Surrogate-model predictions for known or invented materials (not first-principles results)

With ML-r²SCAN, we obtain for Hf2CuP (Amm2, #38) a mean sound velocity vm of 3.27 km s⁻¹.
With ML-r²SCAN+rVV10, we obtain for ZnGaAl4 (P21/m) a mean sound velocity vm of 2.90 km s⁻¹.
Calculations on Bi2FePd (P4/mmm, #123) with ML-r²SCAN yield a mean sound velocity vm of 1.54 km s⁻¹.
With ML-r²SCAN, we obtain for CaAg2Sn3 (Cmmm, #65) a mean sound velocity vm of 1.82 km s⁻¹.
With ML-r²SCAN, we obtain for Fr4ScAgF8 (I4/mmm, #139) a mean sound velocity vm of 1.53 km s⁻¹.
With ML-r²SCAN, we obtain for ZrTa2B6 (P6/mmm, #191) a mean sound velocity vm of 5.20 km s⁻¹.
Calculations on Sr6LiAg17 (P42/mnm) with ML-r²SCAN yield a mean sound velocity vm of 1.87 km s⁻¹.
With ML-r²SCAN, we obtain for Pd3Pt2Al (P63, #173) a mean sound velocity vm of 2.27 km s⁻¹.
Calculations on trigonal caesium bismuth bromide with ML-r²SCAN+rVV10 yield a mean sound velocity vm of 1.43 km s⁻¹.
With ML-r²SCAN+rVV10, we obtain for SrLa6SnTe5O (C2) a mean sound velocity vm of 2.37 km s⁻¹.
With ML-r²SCAN, we obtain for Sr9Ga2NiRu3 (P4/nmm, #129) a mean sound velocity vm of 2.09 km s⁻¹.
With ML-r²SCAN, we obtain for BaAg3Si (Cmcm, #63) a mean sound velocity vm of 1.82 km s⁻¹.
Calculations on Ba9LaY2Sb9 (P213, #198) with ML-r²SCAN+rVV10 yield a mean sound velocity vm of 2.07 km s⁻¹.
With ML-r²SCAN, we obtain for AgGa(SO4)2 (C2/m, #12) a mean sound velocity vm of 2.87 km s⁻¹.
With ML-r²SCAN, we obtain for CaCrCo4Ge2P2 (Cm, #8) a mean sound velocity vm of 3.90 km s⁻¹.
With ML-r²SCAN, we obtain for Ni3FeSeS3 (R3m, #160) a mean sound velocity vm of 2.61 km s⁻¹.
With ML-r²SCAN, we obtain for Ba2HfTiAs4 (P2/m) a mean sound velocity vm of 2.75 km s⁻¹.
Calculations on Cr2Nb2O11 (R-3m, #166) with ML-r²SCAN+rVV10 yield a mean sound velocity vm of 3.21 km s⁻¹.
With ML-r²SCAN, we obtain for dihafnium nitride (I41/amd, #141) a mean sound velocity vm of 3.10 km s⁻¹.
With ML-r²SCAN, we obtain for Al9Ga2SiNi12 (P21) a mean sound velocity vm of 3.87 km s⁻¹.
Calculations on ScZnInGe2 (P3m1, #156) with ML-r²SCAN yield a mean sound velocity vm of 2.82 km s⁻¹.
With ML-r²SCAN+rVV10, we obtain for Ta2Ga2C (P63/mmc, #194) a mean sound velocity vm of 3.30 km s⁻¹.
With ML-r²SCAN+rVV10, we obtain for CaLa5S6 (C2/m, #12) a mean sound velocity vm of 3.22 km s⁻¹.
With ML-r²SCAN, we obtain for SrZnAs2O7 (P21/c) a mean sound velocity vm of 3.09 km s⁻¹.
Calculations on CoRhAs4 (P2/m) with ML-r²SCAN yield a mean sound velocity vm of 3.80 km s⁻¹.
Calculations on iridium triselenide (Pc, #7) with ML-r²SCAN yield a mean sound velocity vm of 2.48 km s⁻¹.
With ML-r²SCAN+rVV10, we obtain for MnAuNbS4 (P4/nmm, #129) a mean sound velocity vm of 2.28 km s⁻¹.
With ML-r²SCAN, we obtain for LaPd2Sn (Fm-3m) a mean sound velocity vm of 1.40 km s⁻¹.
With ML-r²SCAN, we obtain for B3Pd (P4/mmm, #123) a mean sound velocity vm of 4.49 km s⁻¹.
With ML-r²SCAN+U, we obtain for Si2PdPtO6 (P-3m1, #164) a mean sound velocity vm of 3.12 km s⁻¹.
With ML-r²SCAN, we obtain for MgGe2O5 (Pbam, #55) a mean sound velocity vm of 4.66 km s⁻¹.
With ML-r²SCAN, we obtain for Ba15Ni4Ag5Pd6 (P3m1, #156) a mean sound velocity vm of 1.51 km s⁻¹.